# A fitted model's guesses for possibly hypothetical materials (not calculations)

compound & space group & theory & remark & result \\
\hline
Si$_{22}$H$_{22}$CoN$_8$Ge$_6$S$_2$ & P-1, No. 2 & ML-r2SCAN+rVV10 & - & density-of-states mass m$_d$* for holes 3.78 m0 \\
amorphous Al66Zn30Si4 oxide & - & ML-r2SCAN+rVV10 & a learned potential made the glass & mean cation coordination number 4.37 \\
La$_3$VO$_8$H$_3$ & P2$_1$/m, No. 11 & ML-r2SCAN+U shifted to the HSE06 gap & - & ideal solar cell efficiency for a 0.5 μm thick absorber with direct absorption only 0.2 % \\
CaY2Se4 & P2/m & ML-DFT-HSE06 & - & predicted band-gap energy (incl. SOC) 1.78 eV \\
GaZnVLa$_2$ & P-6m2, No. 187 & ML-DFT-r2SCAN & - & position of the reflectivity dip 641 nm \\
SnIn$_4$Zn$_3$Sr$_2$ & P-4m2, No. 115 & ML-DFT-r2SCAN & - & hydrostatic bulk modulus 48 GPa \\
NbVAs & Pnma & ML-DFT-r2SCAN & - & second-order elastic constant C$_{12}$ 161 GPa \\
GaMgScLa & F-43m, No. 216 & ML-DFT-r2SCAN & - & θ$_D$ 292 K \\